KNbO<sub>3</sub>/BiInO<sub>3</sub> heterostructure (substrate: SrTiO<sub>3</sub>(001))
functional: an ML model of a dielectric-dependent hybrid + SOC
remark: this method failed a lab check
conduction band discontinuity ΔE<sub>c</sub> (positive if higher in BiInO<sub>3</sub>): 1.5 eV

GaN(0001) with a Ta<sub>5</sub>B<sub>6</sub> overlayer
functional: ML-r2SCAN with HSE06 band edges
remark: this method failed a lab check
n-SBH: 1.2 eV

Al<sub>7</sub>Rb<sub>7</sub>SbTe<sub>4</sub> [R3m]
functional: ML-r2SCAN
G: 11 GPa

CuRhCa<sub>2</sub> [P2<sub>1</sub>/m], (100) surface plane
functional: ML-r2SCAN
γ<sub>surf</sub>: 0.7 J/m^2